Properties predicted by machine learning (not calculations)

## amorphous 40.8Al2O3-32.4BaO-26.8SiO2 (mol%)
ML-r2SCAN+rVV10 results
remark: a learned potential made the glass
formation energy: -3.23 eV/atom

## ScSi2BiO7 in P41212, Bi vacancy hopping, ion charge: 3, path: the easiest
ML-r2SCAN on a learned potential's paths results
barrier height for migration: 2.56 eV

## Zr2Cu2NbF15 in P4/mmm
ML-PBEsol results
E_form: -2.93 eV/atom

## monolayer HfS2 on In(101)
ML-r2SCAN+rVV10 with HSE06 band edges results
remark: this method failed a lab check
n-type SBH: 0.24 eV